# Predictions of a model fitted to DFT for known or invented materials

When Cs$_{3}$AsTe$_{3}$ (P2$_{1}$/c, No. 14) is calculated with ML-r2SCAN+rVV10 and r2SCAN, the wavenumber of the highest-lying longitudinal polar phonon is 220 cm⁻¹.